Properties predicted by machine learning for real and hypothetical materials.

Crystal & Theory & Remark & Formation energy [eV atom⁻¹] \\
\hline
non-crystalline Pt–Si–N (17 at.% Pt, 56 at.% Si and 27 at.% N, density 2.346 g/cm³) & ML-r2SCAN+rVV10 & a learned potential made the glass & -0.59 \\
non-crystalline SiAlNaHfO$_x$ (Si:Al:Na:Hf = 52:24:13:11) & ML-r2SCAN+rVV10 & a learned potential made the glass & -3.06 \\
amorphous Al61Fe34B5 oxide & ML-r2SCAN+rVV10 & a learned potential made the glass & -2.84 \\
amorphous Ag44Se56 & ML-r2SCAN+rVV10 & a learned potential made the glass & -0.02 \\